Please note that all values here are machine-learned estimates of the indicated method's results, not actual calculations or measurements. Some random noise has been added.

The ML-predicted r2SCAN number for the dopant segregation energy (positive if the dopant prefers the semiconductor interior to every interface site) of the Cl interstitial in the interfacial region of Zr5Ge3/Si(111) (remark: an idealized interface) is -4.31 eV.
For the neutral binding energy (referenced to the two isolated neutral defects, positive if pairing is favoured) of the Co-on-Si substitution adjacent to the O_C substitutional defect in 4H-SiC, ML-predicted HSE06 yields 3.7 eV.
Question: For Cu(001) deposited over F at a coverage of 1/3 ML on ZrO2-ended cubic perovskite-type BaZrO3(001) (remark: this method failed a lab check: a work of adhesion's change between two substrates), what is the work of separation (relaxed, with the impurity staying on whichever surface gives the lower energy) in ML-predicted r2SCAN+rVV10? Answer: about 0.82 J/m².
For the vacancy-dopant cluster TeSn2V in germanium, we find the ML-predicted HSE06 total binding energy (energy released on assembling the neutral cluster from isolated neutral defects) to be about 3.7 eV.
Modelling the Ni(111)/rutile-type SnO2(100) stack with C impurities at 3.3e14 cm⁻² between the layers (remark: this method failed a lab check: a work of adhesion's change between two substrates) with ML-predicted r2SCAN+rVV10, one finds that the work of separation after relaxation is about 1.6 J/m2.
In this work, the dopant segregation energy (best interface site relative to the semiconductor interior, negative if the interface is preferred) for P substituting for Ge at the Ge(110) face beneath a layer of PtSi (remark: an idealized interface) at the ML-predicted r2SCAN level is -1.3 eV.
Using ML-predicted r2SCAN, we find that the segregation energy (minimum dopant energy over interface sites minus its energy within the semiconductor) for a single P atom replacing Si placed at the Nb-on-Si(110) interface (remark: an idealized interface) is -1.17 eV.
We report the ML-predicted HSE06 neutral binding energy (referenced to the two isolated neutral defects, positive if pairing is favoured) for a vacancy on the Si sublattice directly beside Te substituting for C in 4H-SiC as about 7.8 eV.
The ML-predicted r2SCAN result for the interface segregation energy (referenced to the dopant inside the semiconductor, negative if the best interface site attracts it) of Te at a site normally held by Si at the plane of contact between Mo and Si(001) (remark: an idealized interface) is -0.67 eV.
Next is the Pd-on-In substitution directly beside the Hf-on-In substitution in zinc-blende InP, where ML-predicted HSE06 puts the neutral-pair binding energy (positive when the pair is more stable than its separate neutral parts) at 0.6 eV.
The binding energy (cost of moving the two defects far apart, all species neutral) obtained with ML-predicted HSE06 for a single B interstitial in the first coordination shell of interstitial B in GaAs is about 2.46 eV.
Next is an overlayer of Au(001) on rhenium diboride-type ReB2(10-10) with Cl impurities at 6.2e14 cm⁻² at the buried interface (remark: this method has passed no lab check, and failed one on pairs that react), where ML-predicted r2SCAN+rVV10 puts the work of separation at 0.4 J/m².
The ML-predicted r2SCAN number for the segregation energy (energy change on moving the dopant from inside the semiconductor to its most stable interface site) of a single Ti interstitial at the boundary between Ge(110) and a film of GdSi (remark: an idealized interface) is -3.66 eV.
For reference, the ML-predicted HSE06 defect-pair binding energy for a single Ti interstitial immediately neighbouring the Nb interstitial in SnO2 (remark: all defects neutral) is -0.2 eV.
Density functional theory with ML-predicted HSE06 puts the complex binding energy (sum of the two neutral formation energies minus that of the neutral pair) for Y at a site normally held by Ge immediately neighbouring the Re_Ge substitutional defect in SiGe (F-43m) at 1.1 eV.
The predicted pair stabilization energy (energy saved by combining two neutral defects into a neutral complex) for the nearest-neighbour pair of an added W atom on top of the layer and Fe at a site normally held by W in monolayer WSe2, using ML-predicted HSE06, is 2.4 eV.
